Provenance: each value below was estimated by a machine-learned model emulating the named method, and none was calculated or measured. Some random noise has been added.

The impurity-modified work of separation that ML-r2SCAN+rVV10 assigns to Ta(110) bonded to rock salt-type NaCl(001) with 9.0e14 atoms/cm² of Al in between (remark: this method failed a lab check: a work of adhesion's change between two substrates) is 0.21 J/m2.
Using ML-HSE06, we find that the defect-pair binding energy for Te at a site normally held by O paired with the Al monovacancy at nearest-neighbour distance in α-Al2O3 (remark: all defects neutral) is 7.9 eV.
Evaluating the dopant segregation energy (positive if the dopant prefers the semiconductor interior to every interface site) for a single Na interstitial at the SiGe(001) face beneath a layer of Ga (α-gallium) (remark: an idealized interface) with ML-r2SCAN gives -1.71 eV.
With ML-HSE06, the defect-defect binding energy for a defect pair in wurtzite ZnO with a single Bi atom replacing O next to the C interstitial (remark: all defects neutral) is 1.08 eV.
The ML-r2SCAN interface segregation energy (lowest-energy interface site minus semiconductor bulk site) for interstitial Sc at the interface that SiGe(110) forms with TaB2 (remark: an idealized interface) is about -2.4 eV.
We consider S at a site normally held by Ge and one Ga atom in place of a host Ge atom in adjacent positions in the SiGe, ordered as zinc blende (the real alloy is random) lattice, for which the ML-HSE06 defect binding energy (pair and separate parts all uncharged, positive means bound) is about 1.4 eV.
According to ML-r2SCAN, the bulk-to-interface transfer energy (dopant energy at the best interface site minus that in the semiconductor) for Sc at an interstitial site at the plane of contact between YGa6 and Ge(001) (remark: an idealized interface) equals about -1.1 eV.
If ML-r2SCAN is used for the S interstitial where Ru meets Ge(111) (remark: an idealized interface), the resulting interface segregation energy (referenced to the dopant inside the semiconductor, negative if the best interface site attracts it) is -2.49 eV.
For the defect-pair binding energy for a complex of the Br_O substitutional defect and the Cl_O substitutional defect at nearest-neighbour separation in rutile SnO2 (remark: all defects neutral), the ML-HSE06 value is 0.16 eV.
Result for a layer of Nb(110) on a substrate of rock salt-type MgO(001) with 9.9 atoms/nm² of O sandwiched between them (remark: not checked against measurements), ML-r2SCAN level, work of separation (relaxed, with the impurity staying on whichever surface gives the lower energy): about 0.4 J/m2.
